Surrogate-model predictions

| formula | functional | remark | ideal work of separation [J m-2] |
|---|---|---|---|
| fcc copper (100) with a cubic niobium-tin (111) overlayer | ML-r2SCAN+rVV10 | - | 3.15 |
| CuZn (110)–palladium monosilicide (111) interface | ML-r2SCAN+rVV10 | this method has passed no lab check, and failed one on pairs that react | 2.38 |
| Pm-3m YZn(111) on Pnma Co2Si(101) | ML-r2SCAN+rVV10 | - | 3.58 |
| trigonal Ag2BaS2 (0001) with an orthorhombic silver(III) oxide (010) overlayer | ML-r2SCAN+rVV10 | - | 1.35 |